* MnThSe3 in Cmcm, orthorhombic, T = 300 K: ML-r2SCAN+rVV10 lattice thermal conductivity κl in the absence of isotopic disorder 1.2 W/(m K)
* BaY2S4 in Pnma, orthorhombic: ML-r2SCAN, averaged at 300 K, over all directions average hole effective mass 1.0 m_0
* Ga3Te4 in Fd-3m: ML-r2SCAN meta-GGA intrinsic resistivity at 300 K 85 uOhm cm
* Ru11Pd9Te4 in C2/m, monoclinic: ML-r2SCAN meta-GGA modulus of rigidity (G) 47 GPa
* double-layer ScI3: ML-r2SCAN+rVV10 (remark: this method failed a lab check) W_sep 0.19 J m⁻²
* Zr59P18Ta16Cu7 amorphous alloy: ML-r2SCAN meta-GGA (remark: a learned potential made the glass) volumetric mass density 7.8 g/cm^3
* Cr in Cu at 750 K: ML-r2SCAN meta-GGA Gibbs energy of GB segregation -0.3 eV
* LaLuO3/La0.5Y0.5Sc0.5In0.5O3 on Ba0.5Sr0.5Sn0.5Ge0.5O3(001): an ML model of a dielectric-dependent hybrid + SOC (remark: this method failed a lab check) band offset CBM(La0.5Y0.5Sc0.5In0.5O3) − CBM(LaLuO3) -0.4 eV
* amorphous 32.9Al2O3–50SiO2–10Ta2O5–7.1TiO2 (mol%): an ML model of a learned potential volumetric mass density 3.3 g/cm^3
* HoMn4CoB2Rh3 in C2/c: ML-DFT (PBEsol) intrinsic resistivity at 300 K 106 uOhm cm
* a-Ti16As13Te71: ML-r2SCAN with HSE06's shift (remark: a learned potential made the glass; this method failed a lab check) estimated E_Tauc 0.8 eV
* ThHfN2 in I41/amd: ML-r2SCAN meta-GGA bulk modulus K 223 GPa